# Values estimated by a neural network for real and hypothetical materials (not calculations)

1. As2Se2S (space group C2/m), (001) surface plane: ML-r²SCAN ionization potential 5.25 eV
2. fcc Cu(110)/tetragonal CdZnTe2(100) [zincblende (110)] interface: ML-r2SCAN+rVV10 with HSE06 band edges (remark: this method failed a lab check) electron barrier 0.66 eV
3. IrAl (space group Pm-3m), aluminum–iridium anti-site defect pair, charge: 0: ML-r²SCAN energy to exchange two nearby atoms 4.41 eV
4. Pd5Se8 (space group P-1): ML-r²SCAN formation energy -0.27 eV/atom
5. BaMg2(BO3)F3 (space group P63): ML-r²SCAN hole mass 8.3 m_e
6. ErPt2/Ge(110): ML-r²SCAN interface energy 0.36 J/m²
7. Cr3Ni3Pd (space group P63/mmc), (10-12) surface plane: ML-r²SCAN surface energy 2.12 J/m2
8. rhombohedral ZnSnO3(11-20) on top of rhombohedral Bi2Te2Se(0001): ML-r2SCAN+rVV10 (remark: this method failed a lab check) work of separation 0.38 J/m²
9. HfNb5C4 (space group C2/m), (100) surface plane: ML-r²SCAN surface energy 2.13 J/m2
10. C7H7ClCuNO (space group P21/c), vacancy-mediated O self-diffusion, ion charge: -2, path: the easiest: ML-HSE06 on a learned potential's paths migration barrier 1.17 eV
11. Pd (space group Fm-3m), dilute Rh solute: ML-r²SCAN heat of solution from its element 0.22 eV
12. Sc4Au3Ge (space group I4/mmm): ML-r²SCAN plasma frequency 3.85 eV
13. monolayer BiOI on Ni(111): ML-r2SCAN+rVV10 unrelaxed work of separation 0.68 J/m²
14. Sc10TaV3B24 (space group P-3m1): ML-r²SCAN plasma frequency 2.87 eV
15. Eu5V2S3O10 (space group P4/m): ML-r²SCAN plasma frequency 0.53 eV
16. PtS2 (space group R-3m), interstitial Zn (Zn_i): ML-r2SCAN+rVV10 with HSE06 band edges (remark: further charges may be stable) transition level above valence band (+1/0) 1.14 eV